{"compound": "monoclinic Cs₂Li₂P₂Se₆", "space_group": "C2/m, No. 12", "system": "temperature: 300", "method": "ML-r2SCAN", "mean lattice thermal conductivity with one isotope of each element at 300 K by the Boltzmann equation in r2SCAN [W/(m K)]": 0.54}
{"compound": "tetragonal Ca₃TiO₅", "space_group": "P4/mmm, No. 123", "method": "ML-r2SCAN", "mean lattice thermal conductivity with one isotope of each element at 300 K by the Boltzmann equation in r2SCAN [W/(m K)]": 4.2}
{"compound": "orthorhombic GeAsP", "space_group": "Pnna, No. 52", "method": "ML-r2SCAN+rVV10", "mean lattice thermal conductivity with one isotope of each element at 300 K by the Boltzmann equation in r2SCAN [W/(m K)]": 14.9}
{"compound": "monoclinic Na₂Mn₂SnO₆", "space_group": "C2/m, No. 12", "system": "temperature: 300", "method": "ML-r2SCAN", "mean lattice thermal conductivity with one isotope of each element at 300 K by the Boltzmann equation in r2SCAN [W/(m K)]": 6.6}
{"compound": "Rb3BS3", "space_group": "P21/c", "system": "at 300 K", "method": "ML-r2SCAN+rVV10", "isotopically pure lattice thermal conductivity [W/(m K)]": 0.46}
{"compound": "tetragonal Na₄YScSb₂O₂", "space_group": "P4mm, No. 99", "system": "at 300 kelvin", "method": "ML-r2SCAN", "isotopically pure lattice thermal conductivity [W/(m K)]": 2.59}
{"compound": "orthorhombic LiIn₃GaP₃SeO", "space_group": "Imm2, No. 44", "system": "temperature: 300", "method": "ML-r2SCAN+rVV10", "mean lattice thermal conductivity with one isotope of each element at 300 K by the Boltzmann equation in r2SCAN [W/(m K)]": 10.2}
{"compound": "tetragonal CsCdSb", "space_group": "P4/nmm, No. 129", "system": "at 300 kelvin", "method": "ML-r2SCAN+rVV10", "isotopically pure lattice thermal conductivity [W/(m K)]": 1.23}